Values estimated by a neural network for real and hypothetical materials (not simulated directly)

Calculations on Mg<sub>2</sub>TiRh<sub>5</sub>B<sub>2</sub> (P4/mbm) with ML-r2SCAN meta-GGA yield a phonon-limited resistivity at 300 K of 15.1 μΩ cm.
With ML-r2SCAN meta-GGA, we obtain for In<sub>2</sub>Co<sub>4</sub>Ni<sub>2</sub>Sn<sub>5</sub> (P-3m1) a formation energy of 0.02 eV/atom.
Calculations on Pnma CaTiO3(100) on I-43d Sc4C3(110), fit 2 with ML-r2SCAN+rVV10 with HSE06 band edges yield a valence offset (film less substrate) of -3.76 eV.
With ML-r2SCAN+rVV10, we obtain for O9H14Cl4 (P-1) a mean electron effective mass of 2.53 m_e.
With ML-r2SCAN with HSE06 band edges, we obtain for the 4H-SiC(000-1)/TiN interface (remark: this method failed a lab check) an electron barrier of 0.93 eV.
With ML-r2SCAN+rVV10, we obtain for the AgInTe<sub>2</sub>(001)/SrSe(100) interface (remark: this method failed a lab check) a work of separation of 0.33 J/m².
Calculations on glassy 85.1SiO<sub>2</sub>-9.2Y<sub>2</sub>O<sub>3</sub>-5.7P<sub>2</sub>O<sub>5</sub> (mol%) with ML-r2SCAN+rVV10 (remark: a learned potential made the glass) yield a formation energy of -3.04 eV/atom.
With ML-r2SCAN meta-GGA, we obtain for the CdS(0001)/NiAl interface an interface energy of 0.87 J/m².
With ML-r2SCAN meta-GGA, we obtain for glassy Ge<sub>37</sub>Sb<sub>5</sub>Se<sub>54</sub>Te<sub>4</sub> (remark: a learned potential made the glass) a static dielectric constant of 15.3.
With ML-r2SCAN+rVV10, we obtain for glassy 46Ga<sub>2</sub>O<sub>3</sub>-54ZrO<sub>2</sub> (mol%) (remark: a learned potential made the glass) a formation energy of -2.67 eV/atom.
Calculations on Nb<sub>3</sub>Cu<sub>3</sub>Pt<sub>2</sub>Au<sub>4</sub> (P-3m1) with ML-r2SCAN meta-GGA yield a shear modulus of 43.0 GPa.
Calculations on F-43m CdTe(100) on F-43m BP(110) with ML-r2SCAN+rVV10 with HSE06 band edges yield a valence offset (film less substrate) of -0.14 eV.